Estimates for ideal, clean interfaces

Q: What does ML-estimated r2SCAN+rVV10 give for a tetragonal GeO2(100)/BaO(100) stack?
A: The work of separation is 0.53 J m-2.

Task: estimate the ML-estimated r2SCAN+rVV10 result for a NdTe(100)/Sr3SiO(010) stack (remark: this method failed a lab check: work of separation).
Answer: work of separation 0.82 J m-2

Q: What does ML-estimated r2SCAN+rVV10 give for P6422 TaSi2(10-10) on Fm-3m BaO(100) (remark: this method failed a lab check: work of separation)?
A: The work of separation is 1.94 J m-2.

Q: What does ML-estimated r2SCAN+rVV10 give for a rhombohedral LaAlO3(10-14)/Rh2O3(001) stack?
A: The work of separation is 2.26 J m-2.